Calculated results with some random noise added

approximate HSE06 gives a F_i interstitial beside silicon in place of one carbon atom in 4H-SiC (P63mc) a Fermi-level-dependent binding energy at the valence band's top of 2.15 eV. approximate HSE06 gives Au on Si's site next to C on Si's site in c-Si a binding energy (positive if they attract) (Fermi level at mid-gap) of 0.61 eV.